Calculated results with some random noise added

1. β-Ga₂O₃, Fe–Zr defect pair (Fe_Ga–Zr_Ga): approximate HSE06 hybrid DFT association energy (isolated defects minus complex) for (Fe_Ga-Zr_Ga)⁺ formed from Fe_Ga⁰ + Zr_Ga⁺ 0.31 eV
2. monoclinic ZrO₂, Ca–N defect pair (Ca_Zr–N_O): approximate HSE06 hybrid DFT (remark: the host may rearrange around Ca_Zr(0); the host may rearrange around N_O(+3)) association energy (isolated defects minus complex) for (Ca_Zr-N_O)³⁺ formed from Ca_Zr⁰ + N_O³⁺ 2.38 eV
3. polar orthorhombic HfO₂ [Pca2₁, No. 29], interstitial In (Inᵢ) diffusion, q=+3: approximate HSE06 hybrid DFT (remark: r2SCAN's barrier changed by +0.53 eV from the smaller supercell to the larger, so it may not be converged in the cell's size) Em along [0 0 1] 2.55 eV
4. Si, Au–P defect pair (Au_Si–P_Si): approximate HSE06 hybrid DFT (remark: at or just beyond a band edge in HSE06) (−/2−) CTL below the CBM 0.15 eV
5. 4H-SiC [P63mc], Si on C's site next to interstitial N: approximate HSE06 hybrid DFT (remark: Si_C–N_i can rearrange into a lower defect) (+/−) CTL above the VBM 2.1 eV
6. α-Al2O3 [R-3c], Ga on Al's site next to Ga on Al's site: approximate HSE06 hybrid DFT (+/0) CTL above the VBM 0.41 eV